Approximate values from a learned model for known or invented materials.

Compound & Symmetry & Functional & Remark & Predicted minimum direct energy gap [eV] \\
\hline
Rb₂TaI₂Cl₄ & Fmmm & ML-r2SCAN+rVV10 & - & 0.6 \\
C2H6NaO3VSe & P21/c & ML-r2SCAN+rVV10 & - & 2.4 \\
MgHf(BO₃)₂ & R3̄ & ML-r²SCAN & - & 5.9 \\
Ca₄Nd₂Hf₃BeO₁₄ & R3m & ML-r²SCAN & 4f levels left out & 4.3 \\
Nd3TaO4Br6 & P63/m & ML-HSE06 & 4f levels left out & 4.4 \\
Tl₂HgO₂ & Ibam & ML-HSE06 & - & 1.9 \\
Li₄Y₄Sb₄Ir₃Rh & I4̄2d & ML-HSE06 & - & 1.1 \\
NaYTeS & P-1 & ML-r2SCAN+rVV10 & - & 2.1 \\
Zn₃Te₂Se & Cc & ML-r2SCANh & - & 2.3 \\
Li₂AgCl₃ & P312 & ML-r2SCAN+rVV10 & - & 3.7 \\
KMo2O5(VO4) & P212121 & ML-r²SCAN & - & 2.4 \\
AsAcO4 & I41/amd & ML-GW (G0W0@r2SCAN) & - & 7.1 \\
Rb₄VS₄ & P4₂/nmc & ML-HSE06 & - & 2.0 \\
LiCuCdGeS₄ & I4̄ & ML-HSEsol & - & 2.4 \\
In2Sc4Sn3O15 & P21/m & ML-HSEsol & - & 3.9 \\
YAs₂RhO₈ & Pnma & ML-r²SCAN & - & 1.8 \\
RbTi(SO4)2 & C2 & ML-r2SCAN+U & - & 2.1 \\
Na2Ti3Cu2O9 & P1 & ML-HSE06 & - & 3.5 \\
Sc2ZnAtO6 & R32 & ML-HSE06 & - & 1.4 \\
Na₅Ga₁₁Sb₆SiSe₉S₃ & P1 & ML-HSE06 & - & 1.8 \\
AgInCl₂F & P2₁/m & ML-HSE06 & - & 2.9 \\
Hf(ZrN₂)₂ & Fddd & ML-PBEsol & - & 0.5 \\
Ni₃Sc₂Si₃O₁₂ & Pnma & ML-HSE06 & - & 5.2 \\
Cs3Ba2PaO6 & C2/c & ML-r²SCAN & - & 3.0 \\